Estimated by a model fitted to DFT

surrogate HSE06 predicts that the W_Zr-Li_i complex in monoclinic ZrO2 (remark: shallow levels aren't counted) has a ε(+2/+1) above the valence band maximum of 3.32 eV.
ML-HSE06 predicts that O at a site normally held by C adjacent to one Sn atom in place of a host C atom in 4H-SiC in P63mc (remark: shallow levels aren't counted) has a +2/0 charge-state transition energy above the VBM of 1.84 eV.
ML-estimated HSE06 gives a vacancy of N next to a vacancy of N in 2H-AlN (remark: shallow levels aren't counted) a +1/0 charge-state transition energy above the VBM of 3.74 eV.
ML-HSE06 gives C on Ce's site next to K on Ce's site in ceria (CeO2) (remark: shallow levels aren't counted) a -3/-5 level, VBM-referenced of 3.44 eV.
ML-HSE06 predicts that the first-neighbour pair formed by one Li atom in place of a host C atom and the P_C substitutional defect in diamond (remark: shallow levels aren't counted) has a -1/-2 level relative to the VBM of 3.42 eV.
surrogate HSE06 gives the Nb-on-W substitution adjacent to one Mg atom in place of a host W atom in bulk 2H-WS2 (remark: shallow levels aren't counted) a -2/-3 ionization level above the VBM of 1.34 eV.
ML-HSE06 predicts that the C interstitial paired with substitutional B on the In site at nearest-neighbour distance in In0.5Ga0.5As, with In and Ga in alternate (001) planes (the real alloy is mostly random) (remark: shallow levels aren't counted) has a position of the +2/+1 level above the VBM of 0.3 eV.
ML-HSE06 gives the Te_O substitutional defect and the B_Mg substitutional defect side by side in MgO in Fm-3m (remark: shallow levels aren't counted) a 0/-1 thermodynamic level (from VBM) of 5.89 eV.